Rough figures, taken from calculations and perturbed at random

approximate HSE06 predicts that the Sr_Hf-V_O pair in monoclinic HfO2 (remark: at or just beyond a band edge in HSE06) has a ε(-2/-3) measured down from the conduction band edge of -0.26 eV.